Estimated by a model fitted to DFT

## monoclinic ordered Hf₀.₅Zr₀.₅O₂ (space group Pc), lanthanum–oxygen defect pair (La_Hf–Oᵢ), modeled as an ordered alloy
surrogate HSE results
remark: shallow levels aren't counted
E(3-/-) - E_VBM: 2.37 eV

## bixbyite In₂O₃ (space group Ia3̄), copper–oxygen defect pair (Cuᵢ–Oᵢ)
ML-predicted HSE results
E_b for Cuᵢ (q = +1) + Oᵢ (q = 0) -> (Cuᵢ–Oᵢ) (q = +1) (energy released on pairing): 0.62 eV

## ZnSe, palladium diffusing interstitially, q = +2
ML-estimated HSE results
migration barrier: 0.57 eV

## θ-Al₂O₃ (space group C2/m), germanium–silicon defect pair (Ge_Al–Si_Al)
ML-predicted HSE results
remark: shallow levels aren't counted
E(2-/0) - E_VBM: 6.4 eV

## monoclinic HfO2 (space group P21/c), N on O's site next to interstitial N
ML-predicted HSE results
remark: shallow levels aren't counted
E(2-/0) - E_VBM: 3.35 eV

## Si, boron–molybdenum defect pair (B_Si–Mo_Si)
surrogate HSE results
E_b for neutral defects (energy released on pairing): 1.36 eV

## 2H-MoS₂, fluorine–tin defect pair (F_S–Sn_Mo)
surrogate HSE results
E_b for Fermi energy at the conduction band edge (energy released on pairing): 0.68 eV

## rutile SnO₂, silicon–vacancy defect pair (Si_Sn–Vac_Sn)
ML-HSE results
E_b for Si_Sn (q = +1) + Vac_Sn (q = 0) + h⁺ -> (Si_Sn–Vac_Sn) (q = +2) (energy released on pairing): 1.55 eV

## tetragonal HfSiO₄ (space group I4₁/amd), vacancy–vacancy defect pair (Vac_O–Vac_Si)
surrogate HSE results
remark: shallow levels aren't counted
E_CBM - E(4-/3-): 1.52 eV

## rhombohedral LiTaO₃, beryllium diffusing interstitially, q = +2
surrogate r²SCAN results
migration barrier: 1.05 eV

## zinc-blende Si₀.₅Ge₀.₅ (space group F4̄3m), arsenic–indium defect pair (As_Si–In_Si), modeled as an ordered alloy
ML-estimated HSE results
E_b for neutral defects (energy released on pairing): 1.39 eV

## zinc-blende BAs, chlorine–tellurium defect pair (Cl_As–Te_As)
surrogate HSE results
E_b for neutral defects (energy released on pairing): 0.36 eV

## wurtzite AlN (space group P63mc), Mo on Al's site next to Si on Al's site
ML-predicted HSE results
E_b for Mo_Al (q = 0) + Si_Al (q = +1) -> (Mo_Al–Si_Al) (q = +1) (energy released on pairing): 0.15 eV

## MgO, scandium diffusing interstitially, q = +1
ML-estimated HSE results
migration barrier: 1.61 eV

## zinc-blende BN, potassium diffusing interstitially, q = +1
ML-HSE results
migration barrier: 1.81 eV

## anatase TiO2 (space group I41/amd), Zr on Ti's site next to interstitial Co
ML-predicted HSE results
E_b for Fermi energy at the conduction band edge (energy released on pairing): -0.06 eV

## CdTe (space group F-43m), F migration by the vacancy mechanism, zinc-blende, on Te's site, paired with a vacancy of Te, charge +3
ML-estimated r²SCAN results
migration barrier: 1.1 eV

## 4H-SiC (space group P6₃mc), beryllium–nitrogen defect pair (Be_Si–N_Si)
ML-predicted HSE results
E_b for Be_Si (q = -1) + N_Si (q = +1) -> (Be_Si–N_Si) (q = 0) (energy released on pairing): 0.97 eV

## GaAs, chlorine–tin defect pair (Cl_As–Sn_Ga)
estimated HSE results
E_b for neutral defects (energy released on pairing): 0.64 eV

## C (space group Fd-3m), Cd migration by the vacancy mechanism, diamond-cubic, on C's site, paired with a vacancy of C, charge -2
ML-HSE results
migration barrier: 9.5 eV

## cubic Y2O3 (space group Ia-3), Zn on Y's site next to interstitial Cl
estimated HSE results
E_b for Zn_Y (q = -1) + Clᵢ (q = +1) -> (Zn_Y–Clᵢ) (q = 0) (energy released on pairing): 1.18 eV

## hexagonal La2O3 (space group P-3m1), F on O's site next to Ga on La's site
ML-predicted HSE results
remark: shallow levels aren't counted
E_CBM - E(2-/-): 0.11 eV

## 2H-WSe₂ (space group P6₃/mmc), phosphorus–phosphorus defect pair (P_Se–P_Se)
surrogate HSE results
remark: shallow levels aren't counted
E(2-/-) - E_VBM: 0.53 eV

## rutile GeO₂, beryllium–nickel defect pair (Beᵢ–Niᵢ)
ML-HSE results
E_b for Beᵢ (q = +2) + Niᵢ (q = 0) -> (Beᵢ–Niᵢ) (q = +2) (energy released on pairing): 0.38 eV